Surrogate-model predictions

compound & symmetry & system & theory & remark & result \\
\hline
monoclinic HfO2 & P21/c & complex of C on the Hf site and a F interstitial & ML-estimated HSE06 & shallow levels aren't counted & transition level above valence band (+1/0) 0.82 eV \\
w-AlN & - & Mg at an Al site next to Mn on the Al site & ML-estimated HSE06 & - & binding energy (positive if they attract) (Fermi level at mid-gap) -0.34 eV \\
hexagonal La2O3 & P-3m1 & Zr on the La site beside a Ti atom occupying a La site & surrogate HSE06 & - & binding energy of the +2 complex 0.28 eV \\
LaAlO3 & R-3c & Zr migration by the interstitial mechanism, rhombohedral, charge +4 & ML-estimated r2SCAN & - & energy barrier for diffusion (excluding formation) 2.86 eV \\
h-BN & P63/mmc & Ta on B's site next to interstitial vanadium (V, which isn't a vacancy) & ML-predicted HSE06 hybrid DFT & - & binding energy (positive if they attract) (Fermi level at mid-gap) 1.44 eV \\
β-Ga2O3 & - & substitutional Ti on the Ga site and P at a site normally held by Ga on neighbouring sites & estimated HSE06 & - & charge-conserving binding energy for P_Ga(0) + Ti_Ga(0) → P_Ga–Ti_Ga(0) 0.11 eV \\
silicon & - & substitutional Mg on the Si sublattice next to a F_i interstitial & ML-predicted HSE06 & - & binding energy when E_F lies at the conduction band's bottom 1.06 eV \\
Cu2O & - & As interstitial with charge -1, cuprite & surrogate HSE06 & - & energy barrier for diffusion (excluding formation) 0.63 eV \\
zinc-blende SiGe & F-43m & As at a Ge site paired with a C_i interstitial, an ordered alloy & ML-estimated HSE06 & - & binding energy (positive if they attract) (As_Ge(+1) + C_i(0) → As_Ge–C_i(+1)) 0.3 eV \\
α-Al2O3 & R-3c & Nb on Al's site next to a vacancy of O & estimated HSE06 & shallow levels aren't counted & +2/+1 level below the conduction band minimum 4.54 eV \\
β-Si3N4 & - & Ba at a site normally held by Si and C occupying one Si site on neighbouring sites & ML-HSE06 & - & complex binding energy for total charge -2 1.65 eV \\
bromellite (BeO) & - & complex of lithium in place of one beryllium atom and magnesium substituting for beryllium & surrogate HSE06 & shallow levels aren't counted & ε(+1/0) referenced to the valence band edge 0.4 eV \\
ZrO2 & - & Si_Zr–V_Zr pair, q = -4, tetragonal & ML-r2SCAN & - & migration barrier 2.72 eV \\
2H-MoS2 & - & missing S atom beside Ga substituting for Mo & ML-HSE06 & - & binding energy for all-neutral constituents 1.18 eV \\
wurtzite ZnO & P63mc & selenium substituting for oxygen paired with the zinc vacancy & estimated HSE06 & - & binding energy (positive if they attract) (Se_O(0) + v_Zn(-2) → Se_O–v_Zn(-2)) 1.01 eV \\
low quartz (SiO2) & - & nearest-neighbour configuration of the K interstitial and one Fe atom in an interstitial position & surrogate HSE06 & shallow levels aren't counted & +3/+2 transition level relative to the CBM (downward) 6.9 eV \\
rutile SnO2 & - & 1NN complex of substitutional S on the O site with an extra H atom between lattice sites & ML-predicted HSE06 & shallow levels aren't counted & +5/+3 thermodynamic level (from VBM) 0.56 eV \\
CoSi2 & - & Nb_Si-V_Si pair, fluorite-type & ML-predicted r2SCAN & - & rate-limiting migration barrier 2.11 eV \\
sinoite (Si2N2O) & - & one Zn atom in place of a host Si atom paired with one Fe atom in an interstitial position at nearest-neighbour distance & surrogate HSE06 & - & binding energy (positive if they attract) (Fermi level at mid-gap) 2.31 eV \\
rock-salt TiC & - & Ti-site Ag with an adjacent Ti vacancy & estimated r2SCAN & - & energy barrier for diffusion (excluding formation) 4.82 eV \\
4H-SiC & P63mc & complex of potassium substituting for silicon and interstitial sodium & ML-estimated HSE06 & shallow levels aren't counted & ε(0/-1) − E_V 1.31 eV \\
rutile GeO2 & - & As_O-Li_i pair & estimated HSE06 & - & charge-conserving binding energy for As_O(+5) + Li_i(+1) → As_O–Li_i(+6) -1.13 eV \\
GaAs & - & vacancy-assisted O on As sites (with V_As) in charge state +2, zinc-blende & surrogate r2SCAN & - & rate-limiting migration barrier 2.55 eV \\
cubic Y2O3 & - & Si on Y's site next to interstitial Co & ML-predicted HSE06 & - & equilibrium binding energy at mid-gap 0.61 eV \\